Surrogate-model predictions

Within ML-predicted r2SCAN+rVV10, BaWO4(001) covered by CoPt(001) (remark: this method failed a lab check: work of separation) is found to have an interfacial work of separation of 0.96 J/m². Al4C3(0001) covered by Nb3B2(110) was studied in ML-predicted r2SCAN+rVV10 (remark: this method failed a lab check: work of separation), where its interfacial work of separation equals 2.82 J/m². PbTe(100) covered by ErAs(100) was studied in ML-predicted r2SCAN+rVV10 (remark: this method failed a lab check: work of separation), where its interfacial work of separation equals 0.62 J/m². Within ML-predicted r2SCAN+rVV10, RbI(100) covered by LaTe(100) (remark: this method failed a lab check: work of separation) is found to have an interfacial work of separation of 0.27 J/m². Lu(10-11) covered by Ti2O(10-10) was studied in ML-predicted r2SCAN+rVV10, where its interfacial work of separation equals 3.39 J/m². Within ML-predicted r2SCAN+rVV10, HfC(100) covered by ScPt3(100) is found to have an interfacial work of separation of 3.23 J/m². Co2Al9(001) covered by LaNi2(111) was studied in ML-predicted r2SCAN+rVV10, where its interfacial work of separation equals 2.55 J/m². Within ML-predicted r2SCAN+rVV10, Cmc21 MoP2(010) on P63/mmc Ti2InN(0001) is found to have an interfacial work of separation of 3.7 J/m². Within ML-predicted r2SCAN+rVV10, P63/mmc Ti2InN(0001) on Fm-3m MgSe(100) (remark: this method failed a lab check: work of separation) is found to have an interfacial work of separation of 2.01 J/m². MgBe2N2(10-11) covered by ZnSnP2(100) was studied in ML-predicted r2SCAN+rVV10, where its interfacial work of separation equals 0.44 J/m². Within ML-predicted r2SCAN+rVV10, SrGd2O4(100) covered by TiN(100) (remark: this method failed a lab check: work of separation) is found to have an interfacial work of separation of 0.7 J/m². Within ML-predicted r2SCAN+rVV10, Mo3Ga(110) covered by NbAs(001) is found to have an interfacial work of separation of 4.93 J/m². Cu3TaS4(110) covered by HfSe3(001) was studied in ML-predicted r2SCAN+rVV10, where its interfacial work of separation equals 0.51 J/m². Ge(100) covered by Sb2S3(101) was studied in ML-predicted r2SCAN+rVV10, where its interfacial work of separation equals 1.12 J/m². Within ML-predicted r2SCAN+rVV10, SrO2(001) covered by NiSi(001) (remark: this method failed a lab check: work of separation) is found to have an interfacial work of separation of 2.45 J/m². Cmcm TiSi2(010) on Pnma Ni2Si(101) was studied in ML-predicted r2SCAN+rVV10, where its interfacial work of separation equals 3.76 J/m². Within ML-predicted r2SCAN+rVV10, Pm-3m HoTl(111) on Fd-3m LaRh2(111) is found to have an interfacial work of separation of 3.1 J/m². Cmce FeSi2(010) on P4/nmm SmSF(001) was studied in ML-predicted r2SCAN+rVV10, where its interfacial work of separation equals 0.95 J/m². Within ML-predicted r2SCAN+rVV10, Pm-3n V3Si(110) on P212121 KAs(001) (remark: this method failed a lab check: work of separation) is found to have an interfacial work of separation of 2.06 J/m². YGe(001) covered by Zr5Al3C(10-10) was studied in ML-predicted r2SCAN+rVV10, where its interfacial work of separation equals 2.08 J/m². Within ML-predicted r2SCAN+rVV10, ZrRu(100) covered by Nb3Al2C(100) is found to have an interfacial work of separation of 5.25 J/m². Pm-3m MgAg(110) on Fm-3m Ni(110) was studied in ML-predicted r2SCAN+rVV10, where its interfacial work of separation equals 2.87 J/m². RuTe2(100) covered by Ta3B2(100) was studied in ML-predicted r2SCAN+rVV10 (remark: this method failed a lab check: work of separation), where its interfacial work of separation equals 2.53 J/m². TiN(100) covered by NbAs2(20-1) was studied in ML-predicted r2SCAN+rVV10, where its interfacial work of separation equals 1.41 J/m².